crystal	symmetry	system	functional	remark	result
IrLa3O6	#148	platinum interstitial defect (Pt_i)	an ML model of the study of a defect (r2SCAN, against HSE06's band edges)	further charges may be stable	formation energy of the defect with the Fermi level at mid-gap, under growth conditions that favour it 3.41 eV
ZnSe(110)–Ir2P interface	-	-	ML-r2SCAN with HSE06 band edges	this method failed a lab check	electron injection barrier 1.03 eV